Formula; Symmetry; System; Theory; Remark; Result
MnSnIrRh; Cm; -; ML-r²SCAN; -; modulus of rigidity (G) 72 GPa
Sr2RhAuGe; P4/nmm; -; ML-r²SCAN; -; plasma energy 2.78 eV
amorphous silicon potassium tellurium barium oxide (Si0.72K0.18Te0.05Ba0.05O1.68); -; -; ML-r²SCAN; a learned potential made the glass; low-frequency dielectric constant 5.77
CaNH; Pnma; -; ML-r2SCAN+rVV10; -; modulus of rigidity (G) 41.9 GPa
interface of Sr0.5Ca0.5Hf0.25Sn0.75O3 with LaY0.75Ga0.25O3, strained to LaInO3 (001); -; -; an ML model of a dielectric-dependent hybrid + SOC; this method failed a lab check; conduction band discontinuity ΔEc (positive if higher in LaGa0.25Y0.75O3) 1.95 eV
Li2TeO2; Cmc2_1; (221) facet; ML-r2SCAN+rVV10; -; surface energy γ 0.48 J m⁻²
amorphous SiO2/HfO2 interface modified by an oxide layer of 75 at.% Lu and 25 at.% Mo on a cation basis; -; -; ML-r²SCAN; "a learned potential made the glass; this method failed a lab check; the HfO2 is largely crystalline"; Vth change -0.153 V
Cu3Au (111)–Li3PO4 (110) interface; -; -; ML-r2SCAN+rVV10 with HSE06 band edges; -; Ec − EF at the interface 4.86 eV
Zr2Ni (110)/TaNi3 (100); -; -; ML-r2SCAN+rVV10; this method failed a lab check; separation work 4.53 J m⁻²
Na3Li3Mn2O6; P4_2/mnm; O vacancy diffusion, ion charge: -2, path: the easiest; ML-HSE06 on a learned potential's paths; -; activation energy for migration 0.76 eV
cubic K2NaYF6; -; -; ML-r²SCAN; without LO-TO splitting; highest optical phonon frequency at Γ 524 cm⁻¹
Cd2CaTe3; Cc; (010) surface, from the bulk band edges; ML-r2SCAN+rVV10; -; VBM depth below vacuum 5.70 eV
AuPb3/AlN (10-10) Schottky contact; -; -; ML-r²SCAN; -; interface energy per unit area 2.02 J m⁻²
LaSc2N3; C2; C on N's site, in the growth that favours it most; ML-r2SCAN with HSE06 band edges; further charges may be stable; defect formation enthalpy with the Fermi energy at midgap 1.34 eV
Co-B-Si metallic glass (27 at.% B and 6 at.% Si, balance Co); -; -; ML-r²SCAN; "a learned potential made the glass; the modulus is about 15% above a fully relaxed glass's"; Young's modulus 202 GPa
Nb2Co4O9; C2/c; (30-1) facet; ML-RPBE; -; DFT (RPBE) adsorption energy for O* 1.58 eV
Cu2WS4 (001)/AlGaN2 (100) [wurtzite (11-20)]; -; -; ML-r2SCAN+rVV10 with HSE06 band edges; -; valence band discontinuity ΔEv (positive if higher in Cu2WS4) -0.26 eV
Ca2AtBr3; R-3m; -; ML-r2SCAN+rVV10; -; ΔEf -2.12 eV/atom
GeSb2Te4; R3m; Ge antisite on the Sb site; ML-HSE06; further charges may be stable; (0/−1) thermodynamic transition level above the valence band edge 0.00 eV
Na2AgPO4; Pmn2_1; -; ML-r²SCAN; -; mh 4.0 m₀
amorphous boron sodium oxide (B0.66Na0.34O1.16); -; -; ML-r2SCAN+rVV10; a learned potential made the glass; Young's modulus 38.4 GPa
ZnSc2O4; Cmcm; -; ML-HSE06; -; ε_inf 4.13
Ti2NbCo; P4/mmm; (211) facet; ML-r²SCAN; -; WF 3.74 eV
Ca0.5Pb0.5ZrO3/LaScO3 on Ba0.5Sr0.5Zr0.75Hf0.25O3(001); -; -; an ML model of a dielectric-dependent hybrid + SOC; this method failed a lab check; valence band discontinuity ΔEv (positive if higher in Ca0.5Pb0.5ZrO3) 0.90 eV
P63/mmc Zr(0001) on P63/mmc BaAgSb(11-20), fit 3; -; -; ML-r2SCAN+rVV10 with HSE06 band edges; this method failed a lab check; Ec − EF at the interface 0.20 eV
HfRh on H-terminated diamond(001); -; -; ML-r²SCAN; -; interface energy per unit area 1.79 J m⁻²
Pd2P2O7; P3; (01-11) facet, from the bulk band edges; ML-r2SCAN+U; -; VBM depth below vacuum 7.28 eV
BaLi4ZnIn2GeP6; P-1; Sn substituting for In, in the growth environment that most promotes this defect; ML-r2SCAN with HSE06 band edges; further charges may be stable; defect formation enthalpy with the Fermi energy at midgap 0.38 eV
a-HfNaYLaON (16.9 at.% Hf, 16 at.% Na, 6.8 at.% Y, 5.9 at.% La, 41.3 at.% O and 13.1 at.% N); -; -; ML-r2SCAN+rVV10; a learned potential made the glass; gravimetric density 6.45 g/cc
amorphous Sn70W18Zn12 oxide; -; -; ML-r2SCAN+rVV10; a learned potential made the glass; gravimetric density 6.53 g/cc
Zn3CoSe4; P-4m2; -; ML-HSE06; -; ε_inf 6.23
Ni5Ga3 on 4H-SiC(000-1); -; -; ML-r2SCAN with HSE06 band edges; this method failed a lab check; Ec − EF at the interface 1.20 eV